According to ML-DFT (r2SCAN), PuB$_{2}$C (space group R-3m) has a ρλ product along the least favorable axis of 66 ×10⁻¹⁶ Ω m².
According to ML-DFT (r2SCAN), FeCoSn$_{14}$O$_{16}$ (space group Pmmm) has a total magnon bandwidth W$_{mag}$ of 15.1 meV.
According to ML-DFT (r2SCAN), Cd$_{5}$Sc$_{8}$ (space group R-3m) has a ρλ of 34.8 ×10⁻¹⁶ Ω m².
At the ML-r2SCAN+rVV10 level, Ba2ScInSe5 (space group P-4m2) (at 300 K) shows a κ$_{lat}$ (grain size 100 nm) of 1.32 W m-1 K-1.